Rough figures, taken from calculations and perturbed at random

With approximate HSE06, we obtain for C on N's site next to C on Si's site in β-Si3N4 a binding energy in the neutral charge state of 1.73 eV.